Values estimated by a neural network for materials that may not exist (not simulated directly).

Calculations on the W–Ir antisite pair in WNi$_4$Ir (space group F-43m) (charge: 0) with ML-DFT-r2SCAN yield a ΔE for site exchange of a nearby atom pair of 0.67 eV.

Calculations on Ca$_2$Mg$_3$Al$_5$Pt$_6$Rh$_2$ (space group P-42m) with ML-DFT-r2SCAN yield an E$_f$ of -0.99 eV atom⁻¹.

With ML-r2SCAN+U+rVV10, we obtain for Sr$_3$CaMn$_2$O$_8$ (space group P4mm) an E$_f$ of -2.77 eV atom⁻¹.

Calculations on PbYPaO$_2$ (space group I4mm) with ML-DFT-r2SCAN yield a bare plasma frequency ω$_{pl}$ of 3.43 eV.

With ML-DFT-HSE06, we obtain for a Ga-on-P antisite defect in Ca$_3$Ga$_2$P$_4$ (space group C2/c) (remark: further charges may be stable) a (0/−) defect level above the top of the valence band of 0.54 eV.

With ML-DFT-HSE06, we obtain for the (110) surface plane of Rb$_2$CeBr$_6$ (space group Fm-3m) (from the bulk band edges) an IP of 7.69 eV.

Calculations on the In$_{0.5}$Al$_{0.1875}$Ga$_{0.3125}$As/AlAs heterojunction on GaAs(001) with ML-HSE06 + spin-orbit coupling (remark: this method failed a lab check) yield a CBO (AlAs − In$_{0.5}$Al$_{0.1875}$Ga$_{0.3125}$As) of 0.32 eV.

Calculations on Tl$_3$Cr$_2$O$_7$ (space group P-1) with ML-r2SCAN+U yield a compression modulus of 23.4 GPa.

Calculations on GdSn$_2$NbV$_8$Te$_{28}$ (space group P-1) with ML-DFT-r2SCAN yield a modulus of elasticity in shear of 10.9 GPa.

With ML-r2SCAN+rVV10, we obtain for TlCuCdSiS$_4$ (space group P3$_1$) (temperature: 300) a directionally averaged lattice thermal conductivity κ$_l$ at 300 K for a monoisotopic composition (Peierls–Boltzmann equation, r2SCAN) of 0.66 W/(m K).

Calculations on LaFe$_2$In$_2$ (space group I4/mmm) with ML-DFT-r2SCAN yield a modulus of elasticity in shear of 26.3 GPa.

Calculations on K in the Ni matrix (T = 550 K) with ML-DFT-r2SCAN yield a grain boundary segregation free energy of -2.01 eV.

Calculations on the (11-1) surface plane of CsHgAlSe$_3$ (space group C2/c) with ML-DFT-r2SCAN yield a surface energy σ of 0.19 J m⁻².

With ML-PBEsol+U, we obtain for K$_2$Cu$_4$O$_3$ (space group I4/mmm) a static ε$_r$ of 7.3.

With ML-DFT-PBEsol, we obtain for MnRhZn$_2$ (space group I4/mmm) a modulus of elasticity in shear of 60 GPa.

Calculations on K$_2$O$_3$ (space group P1) with ML-DFT-r2SCAN yield a r2SCAN high-frequency relative permittivity of 2.59.